Machine-learning estimates, not calculations

- Pnma PtGe(001) on P-6m2 NbN(10-12): ML-r2SCAN+rVV10 work of interfacial separation 3.71 J/m2
- Pd2B(010)/RuO2(110) stack: ML-r2SCAN+rVV10 work of interfacial separation 2.46 J/m2
- Cmcm YGe3(010) on I-42m Cu2CdSnS4(001): ML-r2SCAN+rVV10 (remark: this method failed a lab check: work of separation) work of interfacial separation 2.23 J/m2
- I4/mmm In(001) on Pnma GeS(100): ML-r2SCAN+rVV10 (remark: this method failed a lab check: work of separation) work of interfacial separation 0.46 J/m2
- PdAs2(110)/VH2(110) stack: ML-r2SCAN+rVV10 work of interfacial separation 2.05 J/m2
- P-4m2 AlInP2(001) [zincblende (100)] on Pa-3 RuTe2(100): ML-r2SCAN+rVV10 work of interfacial separation 0.69 J/m2
- Pm-3n V3Sb(110) on Pm-3m Sr3SnO(110): ML-r2SCAN+rVV10 work of interfacial separation 1.82 J/m2
- V(110)/AlTaO4(010) stack: ML-r2SCAN+rVV10 (remark: this method failed a lab check: work of separation) work of interfacial separation 2.35 J/m2